Values estimated by a neural network (not simulated directly).

Crystal, Method, Remark, n-SBH [eV]
P63/mmc Cd(0001) on Cmcm Sr3Sn2O7(100), ML-r²SCAN+rVV10 with HSE06 band edges, this method failed a lab check, 0.83